These calculated values have been blurred a little, so none is exact

When Ti on the Hf site in Hf0.5Zr0.5O2 in hafnia's polar orthorhombic form, with Hf and Zr in alternate (001) planes is calculated with approximate HSE06, the ε(+1/0) − E_V is 0.46 eV.
When the Ta_Hf-H_i complex in monoclinic HfO2 is calculated with approximate HSE06, the stabilization energy of the pair in Ta_Hf(+1) + H_i(-1) → Ta_Hf–H_i(0) is 0.93 eV.
We ran approximate HSE06 on the C_O-V_O complex in monoclinic Ga2O3 (remark: C_O–v_O(+6) may not be converged; the host may rearrange around C_O–v_O(+6)) and found that its complex binding energy for total charge +6 is -1.96 eV.
We ran approximate HSE06 on the O vacancy paired with interstitial H in bixbyite Sc2O3 and found that its binding energy of the pair in charge state -1 is 0.47 eV.
When the C_O-Na_i pair in quartz (SiO2) [P3221] is calculated with approximate HSE06 (remark: C_O–Na_i(+2) may not be converged; C_O–Na_i(+1) is lower with its parts further apart), the thermodynamic charge transition level (+2/+1) from the valence band is 0.86 eV.
We ran approximate HSE06 on the nearest-neighbour configuration of one Mg atom in place of a host Al atom and the H_i defect in θ-Al2O3 and found that its transition level above valence band (+1/0) is 0.11 eV.
When the nearest-neighbour configuration of a vacancy left by a missing Al atom and Ga at a site normally held by Al in wurtzite AlN [P63mc] is calculated with approximate HSE06 (remark: Ga_Al–v_Al can rearrange into a lower defect; v_Al can rearrange into a lower defect), the binding energy of the -3 complex is 0.34 eV.
When a complex of substitutional P on the Si sublattice and interstitial Si in silicon is calculated with approximate HSE06 (remark: P_Si–Si_i(-1) has rearranged away from the named sites), the binding energy (positive if they attract) (P_Si(+1) + Si_i(-1) + e⁻ → P_Si–Si_i(-1)) is 1.27 eV.
When the O_C-N_i pair in 4H-SiC [P63mc] is calculated with approximate HSE06 (remark: O_C–N_i(0) can rearrange into a lower defect; O_C–N_i can rearrange into a lower defect; N_i can rearrange into a lower defect), the neutral-state association energy is 3.03 eV.
We ran approximate HSE06 on the Mn_Ga-V_N complex in wurtzite GaN [P63mc] and found that its ε(+3/+2) above the valence band maximum is 0.57 eV.
We ran approximate HSE06 on a Cl atom occupying an O site paired with a F_O substitution in monoclinic ZrO2 and found that its fixed-charge binding energy (q = 0) is 0.29 eV.
We ran approximate HSE06 on the Be_B-Be_B pair in bulk hexagonal BN and found that its binding energy at E_F = mid-gap is -0.88 eV.
When the Al_Si substitutional defect next to the Si-on-N substitution in β-Si3N4 is calculated with approximate HSE06, the transition level above valence band (+2/0) is 1.41 eV.
When a Ge_Y substitution next to a H atom at an interstitial site in cubic Y2O3 [Ia-3] is calculated with approximate HSE06, the binding energy (attraction positive) for Ge_Y(+1) + H_i(+1) → Ge_Y–H_i(+2) is 0.82 eV.
When a nearest-neighbor pair of tin on the carbon site and aluminum substituting for carbon in cubic diamond (C) is calculated with approximate HSE06, the CBM-referenced depth of ε(+1/0) is 1.65 eV.
We ran approximate HSE06 on a complex of a vacancy on the zinc site and a vacant zinc site in wurtzite ZnO (remark: the host may rearrange around v_Zn–v_Zn(-1)) and found that its -1/-3 ionization level above the VBM is 1.59 eV.